ML-r2SCAN gives a-(SiO<sub>2</sub>)<sub>0.81</sub>(BaO)<sub>0.19</sub> (remark: a learned potential made the glass) a formation energy of -2.99 eV/atom. ML-r2SCAN+D3 gives a-Ge<sub>19</sub>As<sub>5</sub>S<sub>76</sub> (at.%) (remark: a learned potential made the glass) a formation energy of -0.15 eV/atom. ML-r2SCAN+D3 gives a-Ge<sub>27</sub>Si<sub>23</sub>Te<sub>11</sub>Se<sub>39</sub> (at.%) (remark: a learned potential made the glass) a formation energy of -0.12 eV/atom. ML-r2SCAN predicts that a-Si<sub>0.74</sub>Y<sub>0.26</sub>O<sub>0.935</sub>N<sub>0.623</sub> (remark: a learned potential made the glass) has a formation energy of -2.33 eV/atom. ML-r2SCAN predicts that a-(La<sub>2</sub>O<sub>3</sub>)<sub>0.397</sub>(SiO<sub>2</sub>)<sub>0.529</sub>(Ta<sub>2</sub>O<sub>5</sub>)<sub>0.074</sub> (remark: a learned potential made the glass) has a formation energy of -3.41 eV/atom. ML-r2SCAN+D3 gives a-Ga<sub>10</sub>Si<sub>12</sub>As<sub>20</sub>Te<sub>25</sub>Se<sub>33</sub> (at.%) (remark: a learned potential made the glass) a formation energy of -0.17 eV/atom. ML-r2SCAN gives amorphous Si54Mg46 oxynitride with 16% N (remark: a learned potential made the glass) a formation energy of -2.60 eV/atom. ML-r2SCAN predicts that a-(CaO)<sub>0.49</sub>(SrO)<sub>0.39</sub>(SiO<sub>2</sub>)<sub>0.12</sub> (remark: a learned potential made the glass) has a formation energy of -2.97 eV/atom. ML-r2SCAN predicts that a-(La<sub>2</sub>O<sub>3</sub>)<sub>0.5</sub>(Al<sub>2</sub>O<sub>3</sub>)<sub>0.352</sub>(TeO<sub>2</sub>)<sub>0.148</sub> (remark: a learned potential made the glass) has a formation energy of -3.27 eV/atom. ML-r2SCAN+D3 gives a-Ge<sub>22</sub>Sb<sub>17</sub>S<sub>61</sub> (at.%) (remark: a learned potential made the glass) a formation energy of -0.24 eV/atom. ML-r2SCAN gives a-(SiO<sub>2</sub>)<sub>0.773</sub>(Sc<sub>2</sub>O<sub>3</sub>)<sub>0.227</sub> (remark: a learned potential made the glass) a formation energy of -3.16 eV/atom. ML-r2SCAN predicts that amorphous Al60Se36Y4 oxide (remark: a learned potential made the glass) has a formation energy of -2.56 eV/atom. ML-r2SCAN+D3 predicts that a-Ga<sub>13</sub>Ge<sub>9</sub>S<sub>78</sub> (at.%) (remark: a learned potential made the glass) has a formation energy of -0.21 eV/atom. ML-r2SCAN gives a-(SiO<sub>2</sub>)<sub>0.742</sub>(Ta<sub>2</sub>O<sub>5</sub>)<sub>0.189</sub>(Al<sub>2</sub>O<sub>3</sub>)<sub>0.069</sub> (remark: a learned potential made the glass) a formation energy of -2.94 eV/atom. ML-r2SCAN predicts that amorphous Si58Mg19Y15Ti8 oxide (remark: a learned potential made the glass) has a formation energy of -3.08 eV/atom. ML-r2SCAN+D3 gives a-Ga<sub>13</sub>As<sub>7</sub>Sb<sub>16</sub>Se<sub>64</sub> (at.%) (remark: a learned potential made the glass) a formation energy of -0.26 eV/atom. ML-r2SCAN gives amorphous Si78Fe22 oxide (remark: a learned potential made the glass) a formation energy of -2.79 eV/atom. ML-r2SCAN+D3 predicts that a-Ge<sub>16</sub>As<sub>26</sub>Te<sub>11</sub>S<sub>47</sub> (at.%) (remark: a learned potential made the glass) has a formation energy of -0.11 eV/atom. ML-r2SCAN+D3 predicts that a-Ge<sub>6</sub>Sb<sub>25</sub>Te<sub>29</sub>Se<sub>40</sub> (at.%) (remark: a learned potential made the glass) has a formation energy of -0.08 eV/atom. ML-r2SCAN+D3 gives a-In<sub>8</sub>Ge<sub>56</sub>As<sub>8</sub>S<sub>28</sub> (at.%) (remark: a learned potential made the glass) a formation energy of -0.13 eV/atom. ML-r2SCAN+D3 gives amorphous Ge29Sb5S45Se21 (remark: a learned potential made the glass) a formation energy of -0.23 eV/atom. ML-r2SCAN gives a-(La<sub>2</sub>O<sub>3</sub>)<sub>0.509</sub>(Al<sub>2</sub>O<sub>3</sub>)<sub>0.309</sub>(SiO<sub>2</sub>)<sub>0.182</sub> (remark: a learned potential made the glass) a formation energy of -3.44 eV/atom. ML-r2SCAN predicts that a-(SiO<sub>2</sub>)<sub>0.78</sub>(TiO<sub>2</sub>)<sub>0.22</sub> (remark: a learned potential made the glass) has a formation energy of -2.94 eV/atom. ML-r2SCAN gives a-Si<sub>0.64</sub>Y<sub>0.36</sub>O<sub>1.171</sub>N<sub>0.433</sub> (remark: a learned potential made the glass) a formation energy of -2.69 eV/atom.